Li2AsO2N (space group No. 36), T/K = 300 by ML-r2SCAN => lattice thermal conductivity (c) 22.0 W/(m K)
tantalum tungsten oxide Ta12WO33 (space group No. 5), T/K = 300 by ML-r2SCAN => lattice thermal conductivity (c) 3.9 W/(m K)
AuV(PO4)2F2 (space group No. 2), T/K = 300 by ML-r2SCAN+U => lattice thermal conductivity (c) 4.0 W/(m K)
Lu6AlSbO13 (space group No. 148), T/K = 300 by ML-r2SCAN => lattice thermal conductivity (c) 6.7 W/(m K)
terbium phosphate (TbPO4) (space group No. 107), T/K = 300 by ML-r2SCAN => lattice thermal conductivity (c) 12.7 W/(m K)
SrPdTeO6 (space group P312), at 300 K by ML-r2SCAN => lattice thermal conductivity (c) 4.8 W/(m K)
Sc10Se19 (space group P42/n), at 300 K by ML-r2SCAN => lattice thermal conductivity (c) 1.79 W/(m K)
Ba4OS3 (space group No. 12), T/K = 300 by ML-r2SCAN+rVV10 => lattice thermal conductivity (c) 2.16 W/(m K)
magnesium hafnium selenide MgHfSe3 (space group No. 11), T/K = 300 by ML-r2SCAN+rVV10 => lattice thermal conductivity (c) 1.92 W/(m K)
Zn2Ca2As2O (space group No. 139), T/K = 300 by ML-r2SCAN => lattice thermal conductivity (c) 2.55 W/(m K)
calcium cobalt oxide CaCoO3 (space group No. 57), T/K = 300 by ML-r2SCAN => lattice thermal conductivity (c) 8.4 W/(m K)
Ca3MnAg4Br12 (space group Cm), at 300 K by ML-r2SCAN+U+rVV10 => lattice thermal conductivity (c) 0.49 W/(m K)